ML-r2SCAN predicts that Hf in Ta at 600 K has a segregation free energy at grain boundaries (ΔF_seg) of -0.5 eV.